Estimates, from a fitted model

Table. ML-estimated direct gap [eV].
NiSi₃As₀.₄P₂.₆ = 1.19
NiSbO₃ = 2.63
Cu₀.₀₅As₁.₈Sb₀.₁Te₂.₉ = 0.47
In2MgS6Sn = 2.70
Ba₀.₃₈Sr₀.₆₂TiO₃ = 3.74
FeLiS₂ (R3̄m) = 1.50
Cd₂Zr₂Rb₅PO₁₁ = 4.59
SrZr4Cu3O12 = 2.33
Bi₂Rb₃Cl₉ = 3.76
GaSb0.9Bi0.1 = 0.63
NiS₃ = 1.65
Tm₂Ba₂Ge₂O₉ = 5.78
Zn₃Cs₂F₈ = 7.72
WZn₃N₄ = 3.82
K₁.₈Cs₀.₂Mn₃S₄ (P2/c) = 2.54
BaCu₂PS₄ = 3.01